Calculated results with some random noise added

Hf0.5Zr0.5O2 in hafnia's polar orthorhombic form, with Hf and Zr in alternate (001) planes, aluminum at a hafnium site / approximate HSE06 (remark: the host may rearrange around Al_Hf(+1)) / thermodynamic charge transition level (+1/0) from the valence band: 1.15 eV
zinc-blende ZnSe [F-43m], first-neighbour pair formed by the Cl_Se substitutional defect and a single In atom replacing Zn / approximate HSE06 / +2/0 ionization level above the VBM: 1.63 eV
polar orthorhombic HfO2, scandium at a hafnium site next to titanium replacing a hafnium atom / approximate HSE06 (remark: the host may rearrange around Sc_Hf–Ti_Hf(+1); the host may rearrange around Sc_Hf–Ti_Hf(+2)) / location of ε(+2/+1) above the valence band edge: 0.69 eV
wurtzite ZnO, nearest-neighbour configuration of the Li interstitial and the Ag-on-Zn substitution / approximate HSE06 / E(+1/0) − E_VBM: 0.55 eV
4H-SiC [P63mc], Cl substituting for C next to a vacancy on the Si site / approximate HSE06 / location of ε(+2/+1) above the valence band edge: 0.75 eV
Si-I, palladium replacing a silicon atom / approximate HSE06 / position of the +1/0 level above the VBM: 0.08 eV
C [Fd-3m], O_C-V_C complex / approximate HSE06 / -1/-2 level, VBM-referenced: 4.76 eV
monoclinic ZrO2, Al on Zr's site next to La on Zr's site / approximate HSE06 (remark: the host may rearrange around Al_Zr–La_Zr(0)) / location of ε(0/-2) above the valence band edge: 1.8 eV